# Learned estimates of DFT results for possibly hypothetical materials

Calculations on orthorhombic LaInO3(100) covered by cubic YIr2(111) with ML-r²SCAN+rVV10 yield a shortest interatomic distance across the interface of 2.09 Å.
Calculations on orthorhombic CsO(010) covered by hexagonal SrPd5(11-21) with ML-r²SCAN+rVV10 yield a shortest interatomic distance across the interface of 2.18 Å.
Calculations on Pmn21 WTe2(001) on P4/mmm NbIr(101), fit 4 with ML-r²SCAN+rVV10 yield a shortest interatomic distance across the interface of 2.65 Å.
With ML-r²SCAN+rVV10, we obtain for cubic Si(111) covered by cubic TiN(100), coincidence cell 4 a shortest interatomic distance across the interface of 1.94 Å.
Calculations on rhombohedral Sr3P2O8(0001) covered by HfO2(010) [Pbca] with ML-r²SCAN+rVV10 yield a shortest interatomic distance across the interface of 2.21 Å.
Calculations on tetragonal CuAl2(110) covered by bcc Cs(100) with ML-r²SCAN+rVV10 yield a shortest interatomic distance across the interface of 3.46 Å.
Calculations on P4/mbm Nb3Si2(110) on Fd-3m Ge(110) with ML-r²SCAN+rVV10 yield a shortest interatomic distance across the interface of 2.46 Å.
With ML-r²SCAN+rVV10, we obtain for cubic MgPd(110) covered by wolframite InNbO4(110) a shortest interatomic distance across the interface of 1.96 Å.
With ML-r²SCAN+rVV10, we obtain for rhombohedral LiRhO2(10-14) covered by 413 MAX phase AlTi4N3(0001) a shortest interatomic distance across the interface of 2.00 Å.
With ML-r²SCAN+rVV10, we obtain for tetragonal BaSe3(100) covered by cubic PbSe(111) a shortest interatomic distance across the interface of 3.04 Å.
Calculations on I4/mmm SrGa4(112) on Ia-3 In2O3(100) with ML-r²SCAN+rVV10 yield a shortest interatomic distance across the interface of 1.91 Å.
With ML-r²SCAN+rVV10, we obtain for rhombohedral MgB9N(10-11) covered by cubic Ar(111) a shortest interatomic distance across the interface of 3.10 Å.
With ML-r²SCAN+rVV10, we obtain for Pmmn RuB2(110) on Fd-3m HfMo2(111) a shortest interatomic distance across the interface of 2.26 Å.
Calculations on trigonal HfS2(0001) covered by α-Pt2Si(100) with ML-r²SCAN+rVV10 yield a shortest interatomic distance across the interface of 2.44 Å.
Calculations on fcc Cu(100) covered by palmierite-type Ba3V2O8(01-12) with ML-r²SCAN+rVV10 yield a shortest interatomic distance across the interface of 2.03 Å.
With ML-r²SCAN+rVV10, we obtain for anti-bixbyite Mg3P2(100) covered by fcc Ac(100) a shortest interatomic distance across the interface of 2.99 Å.
Calculations on orthorhombic LaRh(001) covered by orthorhombic V2B3(010), coincidence cell 3 with ML-r²SCAN+rVV10 yield a shortest interatomic distance across the interface of 2.30 Å.
With ML-r²SCAN+rVV10, we obtain for TiO2(101) [I4_1/amd] covered by δ-Ni2Si(101) a shortest interatomic distance across the interface of 1.70 Å.
Calculations on monoclinic LaVO4(001) covered by rhombohedral GeSb2Te4(0001) with ML-r²SCAN+rVV10 yield a shortest interatomic distance across the interface of 3.05 Å.
With ML-r²SCAN+rVV10, we obtain for orthorhombic Mo2C(101) covered by orthorhombic PtGe2(010), coincidence cell 2 a shortest interatomic distance across the interface of 2.11 Å.
Calculations on rhombohedral TlBiS2(0001) covered by orthorhombic SrNbO3(010) with ML-r²SCAN+rVV10 yield a shortest interatomic distance across the interface of 2.84 Å.
Calculations on trigonal SrMg2Bi2(0001) covered by orthorhombic Pd3B(001) with ML-r²SCAN+rVV10 yield a shortest interatomic distance across the interface of 2.48 Å.
Calculations on Pm-3n V3Sb(100) on Fm-3m CoSi2(110) with ML-r²SCAN+rVV10 yield a shortest interatomic distance across the interface of 2.30 Å.
Calculations on hexagonal WSe2(0001) covered by monoclinic TaSe3(001) with ML-r²SCAN+rVV10 yield a shortest interatomic distance across the interface of 3.43 Å.